Q: What does ML-r²SCAN+rVV10 give for Cu(001) on Si2N2O(110) (remark: this method failed a lab check)?
A: The adhesion work (no more than twice the surface energy of the metal) is 1.72 J m-2.

Q: What does ML-r²SCAN+rVV10 give for Sc(0001) on PbF2(111) (remark: this method failed a lab check)?
A: The adhesion work (no more than twice the surface energy of the metal) is 2.02 J m-2.

Task: estimate the ML-r²SCAN+rVV10 result for Ga(010) on polar orthorhombic hafnia-structured HfO2(210) (remark: this method failed a lab check).
Answer: adhesion work (no more than twice the surface energy of the metal) 0.99 J m-2

Q: What does ML-r²SCAN+rVV10 give for Cu(111) on LaScO3(100) (orthorhombic perovskite structure) (remark: this method failed a lab check)?
A: The adhesion work (no more than twice the surface energy of the metal) is 1.17 J m-2.

Task: estimate the ML-r²SCAN+rVV10 result for Ga(010) on Pd2Si(11−21) (remark: this method failed a lab check).
Answer: adhesion work (no more than twice the surface energy of the metal) 2.30 J m-2

Task: estimate the ML-r²SCAN+rVV10 result for Ti(0001) on Sc2O3(110) (bixbyite structure) (remark: this method failed a lab check).
Answer: adhesion work (no more than twice the surface energy of the metal) 2.14 J m-2

Task: estimate the ML-r²SCAN+rVV10 result for W(110) on Pd2Si(11−21) (remark: this method failed a lab check).
Answer: adhesion work (no more than twice the surface energy of the metal) 4.22 J m-2

Task: estimate the ML-r²SCAN+rVV10 result for Li(110) on PbF2(111) (remark: this method failed a lab check).
Answer: adhesion work (no more than twice the surface energy of the metal) 0.86 J m-2

Task: estimate the ML-r²SCAN+rVV10 result for Pt(001) on Ni2B(101) (remark: this method failed a lab check).
Answer: adhesion work (no more than twice the surface energy of the metal) 4.48 J m-2

Q: What does ML-r²SCAN+rVV10 give for Ta(110) on Al-terminated Ta2AlC(0001) (remark: this method failed a lab check)?
A: The adhesion work (no more than twice the surface energy of the metal) is 4.29 J m-2.

Q: What does ML-r²SCAN+rVV10 give for Ni(111) on diamond-structured C(111) (remark: this method failed a lab check)?
A: The adhesion work (no more than twice the surface energy of the metal) is 2.17 J m-2.

Q: What does ML-r²SCAN+rVV10 give for Cu3Au(111) on SrHfO3(001) (remark: this method failed a lab check)?
A: The adhesion work (no more than twice the surface energy of the metal) is 1.12 J m-2.